Estimated by a model fitted to DFT

According to surrogate r2SCAN+rVV10, B1 HoS(100)/hexagonal CuS(0001) has a work of separation of 1.96 J/m².

At the surrogate r2SCAN+rVV10 level, D8m W5Si3(100)/C11b TaNi2(001) shows a work of separation of 3.44 J/m².